Estimates, from a fitted model

For each compound: ML-estimated elastic constant C11 [GPa]; ML-estimated Debye characteristic temperature [K]; ML-estimated melting point [K]; ML-estimated heat conductivity [W/(m K)]
ZrCd2, 146 240 1300 21
YCl₃O₁₂, 51 310 480 2.2
SrAsI2F13, 26.1 180 450 0.70
LuHg3, 96 140 1100 26
SrInNi2As3, 131 250 1200 16
Sc₀.₂Rh₀.₈F₃, 90 330 1000 3.3
Ca₀.₁₂Al₁.₉₈Ni₀.₇Si₃Mn₁.₇₃Fe₀.₄₇O₁₂ [Ia3̄d, No. 230], 317 730 1700 4.5
Ge₀.₉Si₀.₁Se₂, 41.0 190 910 1.6
V₀.₀₂Nb₀.₉₈, 244 270 2600 41
HfNbP, 325 380 2700 19
Y₂Ti₆Ge₄O₂₃, 298 570 1600 2.7
Mg₀.₉₅Co₀.₀₅H₂O₂, 153 580 990 10
Li₂Nd₂Mn₂Ge₃, 126 310 1400 2.6
KNiBr3, 35.3 160 910 1.0
LiY₂I₆Br, 29.2 130 880 0.49
Ti₀.₁₆V₀.₈₄ [Im3̄m, No. 229], 199 370 1900 20
SiNi₂Se₄, 98 260 1100 3.3
Al0.32Sc0.68N, 385 810 2400 9
Cu2.9492Al0.9088Be0.1136Ni0.0284, 152 350 1200 80
Sc₀.₆₂Mo₀.₃₈, 143 290 1600 12
Ni2Sn, 218 310 1300 30
TiMn₀.₀₅Co₀.₉₅, 214 410 1700 29
YW2B2C, 431 470 2600 23
Ba2Sb2O7, 228 440 1800 3.0